amorphous (In₂O₃)₀.₃₃₃(ZnO)₀.₅₇₃(SnO₂)₀.₀₉₃ by ML-r²SCAN+rVV10 (remark: a learned potential made the glass) → Young's modulus 105 GPa